Q: What does ML-DFT (r2SCAN) give for amorphous SiO2/HfO2 with an oxide layer of Hf, at 10.9×10¹⁴ cations/cm² (remark: a learned potential made the glass; this method failed a lab check; the HfO2 is largely crystalline)?
A: The shift in threshold voltage is -0.17 V.

Q: What does ML-r2SCAN+rVV10 give for C3H10Cd2N2Se2 in Cmc2_1, #36?
A: The compression modulus is 19 GPa.

Q: What does ML-DFT (r2SCAN) give for Co2FeSnO6 in R3?
A: The εs is 15.

Q: What does ML-hybrid DFT (HSE06) give for CaNa3Tl4SbTe3 in C2/m, #12?
A: The predicted band gap is 0.8 eV.

Q: What does ML-r2SCAN+rVV10 give for C12H20CuN12Na2O18 in P-1, #2?
A: The effective mass of a hole (m*h) is 29 mₑ.

Task: estimate the ML-r2SCAN+U result for TlPtF6 in R-3.
Answer: effective mass of a hole (m*h) 7 mₑ

Q: What does ML-r2SCAN+rVV10 give for a (001)-oriented Al2Li2SiTe2O12 surface in P1, #1?
A: The surface formation energy is 1.4 J/m².

Q: What does ML-DFT (r2SCAN) give for Au3Sc2Si5 in Ibam, #72?
A: The intrinsic resistivity at 300 K is 45 uOhm cm.